These calculated values have been blurred a little, so none is exact

{"compound": "monoclinic HfO2", "system": "C on the O site neighboring interstitial F", "method": "approximate HSE06", "remark": "the host may rearrange around C_O–F_i(-1); C_O–F_i can rearrange into a lower defect", "(-1/-3) charge transition level above the VBM [eV]": 4.01}
{"compound": "4H-SiC", "space_group": "P6_3mc, #186", "system": "Be on the Si site neighboring vanadium on the Si site", "method": "approximate HSE06", "remark": "at or just beyond a band edge in HSE06", "(-2/-3) charge transition level above the VBM [eV]": 3.45}
{"compound": "monoclinic ZrO2", "system": "N on the O site neighboring Y on the Zr site", "method": "approximate HSE06", "(+1/-2) charge transition level above the VBM [eV]": 2.23}
{"compound": "alpha-quartz SiO2", "space_group": "P3_221, #154", "system": "N on the O site neighboring Zr on the Si site", "method": "approximate HSE06", "(0/-1) charge transition level above the VBM [eV]": 3.6}